Surrogate-model predictions

Compound, Space group, System, Method, Remark, Result
monoclinic HfO2, -, "F substituting for O next to an extra, interstitial C atom", ML-predicted HSE06, shallow levels aren't counted, ε(-2/-3) above the valence band maximum 5.32 eV
Si2N2O, Cmc21, Be on Si's site next to C on Si's site, ML-HSE06, shallow levels aren't counted, 0/-1 thermodynamic level (from VBM) 1.13 eV
β-Si3N4, -, Ba_Si-Lu_Si complex, surrogate HSE06, shallow levels aren't counted, location of ε(+2/+1) above the valence band edge 0.02 eV
tetragonal SrTiO3, -, As_Sr-Na_Sr pair, ML-HSE06, shallow levels aren't counted, ε(+2/0) referenced to the valence band edge 1.46 eV
ZrSiO4, I41/amd, Lu on the Zr site paired with Sn on the Zr site, estimated HSE06, shallow levels aren't counted, transition level for 0/-1 relative to the VBM 0.49 eV
beta-Ga2O3, C2/m, Hf occupying one Ga site and Re substituting for Ga on neighbouring sites, estimated HSE06, shallow levels aren't counted, E(+3/+2) − E_VBM 2.13 eV
2H-MoS2, P63/mmc, N on S's site next to Sr on Mo's site, ML-predicted HSE06, shallow levels aren't counted, position of the 0/-1 level above the VBM 0.31 eV
theta-Al2O3, -, Sr on Al's site next to a vacancy of O, estimated HSE06, shallow levels aren't counted, transition level above valence band (+2/+1) 0.1 eV
monoclinic ZrO2, -, Hf-on-Zr substitution and Ba at a site normally held by Zr on neighbouring sites, surrogate HSE06, shallow levels aren't counted, transition level above valence band (+1/0) 0.66 eV
diamond (C), -, Al substituting for C next to N at an interstitial site, estimated HSE06, shallow levels aren't counted, transition level above valence band (0/-1) 3.18 eV
bixbyite In2O3, -, Na on the In sublattice paired with a single Cl interstitial at nearest-neighbour distance, ML-HSE06, shallow levels aren't counted, transition level above valence band (0/-1) 0.78 eV
rutile SnO2, -, F at a site normally held by O immediately neighbouring Re at a site normally held by Sn, estimated HSE06, shallow levels aren't counted, energy of the +3/+2 transition above the valence band top 1.88 eV
HfSiO4, I41/amd, extra Fe atom between lattice sites directly beside P substituting for O, ML-HSE06, shallow levels aren't counted, (+5/+3) level measured from the valence band maximum 1.21 eV
rock-salt MgO, -, Al_Mg-Ge_Mg pair, ML-estimated HSE06, shallow levels aren't counted, transition level above valence band (+3/+1) 3.88 eV
bulk hexagonal BN, -, substitutional Si on the B site adjacent to Lu on the B sublattice, ML-HSE06, shallow levels aren't counted, ε(0/-1) above the valence band maximum 3.78 eV
anatase TiO2, -, Y-on-Ti substitution adjacent to a single Li interstitial, ML-predicted HSE06, shallow levels aren't counted, ε(+1/0) referenced to the valence band edge 0.91 eV
HfZrO4, Pc, "F atom occupying an O site next to Sb at a Zr site, an ordered alloy", ML-predicted HSE06, shallow levels aren't counted, ε(-2/-3) referenced to the valence band edge 5.21 eV
zinc-blende InP, F-43m, S_P-N_i complex, ML-estimated HSE06, shallow levels aren't counted, thermodynamic charge transition level (+1/0) from the valence band 0.28 eV
wurtzite AlN, -, nearest-neighbor pair of an Y atom occupying an Al site and C on the Al site, surrogate HSE06, shallow levels aren't counted, location of ε(-2/-3) above the valence band edge 4.99 eV
wurtzite ZnO, -, C_Zn-Se_O complex, surrogate HSE06, shallow levels aren't counted, transition level for +2/0 relative to the VBM 2.14 eV
α-quartz SiO2, -, extra Be atom between lattice sites paired with C on the O sublattice at nearest-neighbour distance, ML-predicted HSE06, shallow levels aren't counted, transition level above valence band (+1/0) 5.02 eV
4H-SiC, -, Nb on Si's site next to interstitial Cl, ML-predicted HSE06, shallow levels aren't counted, ε(-1/-2) referenced to the valence band edge 2.89 eV
wurtzite GaN, P63mc, Hf_Ga-V_N pair, surrogate HSE06, shallow levels aren't counted, ε(+1/0) above the valence band maximum 2.41 eV
diamond cubic Si, Fd-3m, "complex of the Si vacancy and an extra, interstitial N atom", ML-predicted HSE06, shallow levels aren't counted, energy of the 0/-1 transition above the valence band top 0.78 eV